ML-r2SCAN with HSE06 band edges predicts that Sn on Al's site in Ba3Al2F12 (Pnnm) (remark: further charges may be stable) has a (+/0) level relative to the valence band maximum of 5.37 eV.
ML-HSE gives Zn2BiNiO6 (I4/m) a predicted energy band gap of 1.53 eV.
ML-r²SCAN predicts that amorphous W48Co38Nb14 (at.%) (remark: a learned potential made the glass) has a formation energy of 0.28 eV/atom.
ML-r²SCAN predicts that Zn2MgF6 (Imm2, no. 44) has an electron effective mass of 0.52 m₀.
ML-r2SCAN+rVV10 predicts that Ca4BiSbO (I4mm) has a shear modulus of 35.2 GPa.
ML-HSE06 on a learned potential's paths gives Au migration by the interstitial mechanism in ZrAgAuS3 (R3) (charge: 1, path: the easiest) a migration barrier of 0.33 eV.
ML-DD-RSH-CAM gives the point defect H_i in Cu2SiTe3 (Cc, no. 9) (remark: further charges may be stable) a (0/-) level relative to the valence band maximum of 0.13 eV.
ML-r2SCAN with HSE06's shift predicts that amorphous B2O3–CaO–Al2O3–SiO2 (25.7 mol% B2O3, 36.1 mol% CaO, 13.2 mol% Al2O3, 25 mol% SiO2) (remark: a learned potential made the glass; this method failed a lab check) has a predicted Tauc-plot optical bandgap of 6.73 eV.
ML-HSE06 with spin-orbit coupling predicts that Bi2SbTe3 (P-3m1, no. 164) has a predicted energy band gap of 0.00 eV.
ML-HSE06 + SOC predicts that an AlAs0.6875P0.3125/In0.3125Ga0.6875P heterostructure, coherently strained to (001)-oriented GaAs (remark: this method failed a lab check) has a conduction band offset E_c(In0.3125Ga0.6875P) − E_c(AlAs0.6875P0.3125) of 0.28 eV.
ML-r²SCAN gives Cs3Lu4Sc3Sn3O18 (P-1, no. 2) (T = 300 K) a κ_L (isotopically pure) of 4.4 W/m-K.
ML-r2SCAN+rVV10 gives LaNiAs2 (I-4m2, no. 119) a ΔH_f of -1.03 eV/atom.